These calculated values have been blurred a little, so none is exact

| compound | symmetry | case | method | remark | result |
|---|---|---|---|---|---|
| silicon | - | Bi in place of one Si atom next to a P_Si substitution | approximate HSE06 | - | (+1/0) level measured from the valence band maximum 0.93 eV |
| sapphire (Al2O3) | - | Ca on Al's site next to Ca on Al's site | approximate HSE06 | - | (0/-1) level measured from the valence band maximum 1.44 eV |
| m-HfO2 | - | Al on the Hf site paired with a Cu_i interstitial | approximate HSE06 | - | binding energy of the 0 complex 0.93 eV |
| rhombohedral LaAlO3 | R-3c | Mg_Al substitutional defect as a nearest neighbour of a vacancy on the O sublattice | approximate HSE06 | - | energy released by the reaction Mg_Al(-1) + v_O(+1) → Mg_Al–v_O(0) 0.28 eV |
| diamond | - | vacancy on the carbon site paired with a hydrogen interstitial | approximate HSE06 | - | energy of the +1/0 transition above the valence band top 0.27 eV |
| monoclinic ZrO2 | P21/c | single F interstitial in the first coordination shell of an extra F atom between lattice sites | approximate HSE06 | the host may rearrange around F_i–F_i(0); the host may rearrange around F_i(0); F_i can rearrange into a lower defect | binding energy (attraction positive) for F_i(0) + F_i(0) → F_i–F_i(0) 1.85 eV |
| zinc-blende GaP | - | 1NN complex of substitutional Mg on the Ga site with one Mg atom in place of a host Ga atom | approximate HSE06 | - | neutral binding energy 0.28 eV |
| SiGe, ordered as zinc blende (the real alloy is random) | - | nearest-neighbour pair of one H atom in an interstitial position and an empty Ge lattice site | approximate HSE06 | v_Ge–H_i(0) can rearrange into a lower defect; v_Ge(0) can rearrange into a lower defect | binding energy (positive if they attract) (Fermi level at the valence band's top) 1.56 eV |
| 4H-SiC | - | single Si vacancy paired with the Al_Si substitutional defect at nearest-neighbour distance | approximate HSE06 | Al_Si–v_Si can rearrange into a lower defect; v_Si can rearrange into a lower defect | fixed-charge binding energy for Al_Si(-1) + v_Si(-1) → Al_Si–v_Si(-2) -0.42 eV |
| BAs | F-43m | aluminum migration by the interstitial mechanism, zinc-blende, charge +1 | approximate r2SCAN | In r2SCAN a form with the displaced host atom further from the guest, or the host further rearranged, lies up to 0.7 eV below the lowest compact form | migration barrier (in all three dimensions) 0.87 eV |
| alpha-quartz SiO2 | - | first-neighbour pair formed by one O atom in an interstitial position and S occupying one O site | approximate HSE06 | - | (0/-2) level measured from the valence band maximum 4.45 eV |
| α-SnO | - | one K atom in place of a host Sn atom with a single K atom replacing Sn as its nearest neighbour | approximate HSE06 | - | E_B (neutral) -0.43 eV |
| 2H-WS2 | P63/mmc | single C atom replacing S and Ta occupying one W site on neighbouring sites | approximate HSE06 | - | neutral-state association energy -0.15 eV |
| InGaAs2 | P-4m2 | C in interstitial configuration in the 0 charge state, ordered zinc-blende, unpaired electrons: 2 | approximate r2SCAN | The search reached its limit of time before it had tried every likely hop, so a lower path is likelier than usual; In r2SCAN, with 0 unpaired electrons, a form that isn't compact lies up to 0.2 eV below the one that the barrier counts from; In r2SCAN, at the highest saddle, a mostly filled level lies 0.22 eV above the host's conduction edge, so with that method's gap the defect may not hold this charge there; In HSE06 the form with 0 unpaired electrons is 0.08 eV lower, and its own barrier is 0.68 eV | migration energy (within the (0 0 1) plane) 0.29 eV |
| rutile SnO2 | - | complex of substitutional Sb on the Sn site and substitutional Zn on the Sn site at nearest-neighbour separation | approximate HSE06 | - | transition level above valence band (+2/+1) -0.15 eV |
| wurtzite AlN | P63mc | S_N-V_N pair | approximate HSE06 | S_N–v_N(+4) may not be converged | (+4/+3) level measured from the valence band maximum 0.83 eV |